Surrogate-model predictions

R-3m PdCoO2(0001) on C2/m MnPS3(001) by surrogate r²SCAN+rVV10 (remark: this method failed a lab check: work of separation) → work of separation 2.19 J/m2
P4/mcc NbTe4(111) on Pnma BaCu2S2(001) by surrogate r²SCAN+rVV10 (remark: this method failed a lab check: work of separation) → work of separation 0.89 J/m2
P63/m Ti3Se4(10-10) on C2/m NbAs2(20-1) by surrogate r²SCAN+rVV10 → work of separation 1.54 J/m2
Pm-3m Pd3Sn(110) on Fm-3m Cu(111) by surrogate r²SCAN+rVV10 → work of separation 3.1 J/m2
tetragonal TiH2(101)/trigonal Ta2C(0001) by surrogate r²SCAN+rVV10 → work of separation 4.45 J/m2
CsCl-type TmTl(100)/cubic ZrN(100) by surrogate r²SCAN+rVV10 → work of separation 2.15 J/m2
B2 VTc(110)/A15 Nb3Te(111) by surrogate r²SCAN+rVV10 → work of separation 3.97 J/m2
P63/mmc Pm(0001) on Pm-3m SmRh(111) by surrogate r²SCAN+rVV10 → work of separation 2.9 J/m2
hexagonal MgB2(10-10)/α-Ti2Se(110) by surrogate r²SCAN+rVV10 → work of separation 5.41 J/m2
hexagonal TiB2(0001)/hexagonal ScAl3C3(0001) by surrogate r²SCAN+rVV10 (remark: this method failed a lab check: work of separation) → work of separation 2.23 J/m2
perovskite KTaO3(110)/orthorhombic BaCu2Se2(100) by surrogate r²SCAN+rVV10 → work of separation 1.17 J/m2
hexagonal InN(10-10)/X1-La2SiO5(100) by surrogate r²SCAN+rVV10 → work of separation 1.15 J/m2
cubic RhSi(100)/hexagonal Hf3Al3C5(0001) by surrogate r²SCAN+rVV10 → work of separation 2.95 J/m2
B2 ErMg(100)/hexagonal MoN(10-10) by surrogate r²SCAN+rVV10 → work of separation 3.81 J/m2
P63/mmc AuSn(0001) on Fd-3m C(111) by surrogate r²SCAN+rVV10 (remark: this method failed a lab check: work of separation) → work of separation 2.54 J/m2
hexagonal SrAgP(10-14)/cubic KCl(100) by surrogate r²SCAN+rVV10 → work of separation 0.44 J/m2